Sc2SeSF2 [R-3m] by ML-r²SCAN => hole mass 0.76 m_e
Pt2SiP2Se [Pca21] by ML-r2SCAN+rVV10 => hole mass 0.37 m_e
Tl2NaRbI4 [P2/m] by ML-r2SCAN+rVV10 => hole mass 1.06 m_e
SnCsBr2Cl [I4/mcm] by ML-r2SCAN+rVV10 => hole mass 0.132 m_e